Learned estimates of DFT results for materials that may not exist

| compound | symmetry | theory | shear modulus of elasticity [GPa] |
|---|---|---|---|
| Hf3Zr9O4 | R32 | ML-r²SCAN+rVV10 | 76 |